Machine-learning estimates, not calculations

Calculations on interstitial palladium (Pd$_{\mathrm{i}}$) diffusion in AlAs (F$\bar{4}$3m) (zinc-blende, q = 0) with ML-predicted HSE06 yield a migration barrier of 0.47 eV.
Calculations on Mo migration by the vacancy mechanism in SiC (F-43m) (3C, on C's site, paired with a vacancy of C, charge -1) with ML-estimated r2SCAN yield a migration barrier of 4.49 eV.